ScRu on Si(001), with segregated W
functional: ML-r2SCAN with HSE06 band edges
remark: this method failed a lab check
electron barrier: 0.3 eV

Cu on β-Ga2O3(010)
functional: ML-r2SCAN with HSE06 band edges
remark: this method failed a lab check
electron barrier: 1.2 eV

Sr on O-terminated diamond(001)
functional: ML-r2SCAN with HSE06 band edges
remark: this method failed a lab check
electron barrier: 4.1 eV

Ge(111)–TiAl3 interface
functional: ML-r2SCAN with HSE06 band edges
remark: this method failed a lab check
electron barrier: 0.5 eV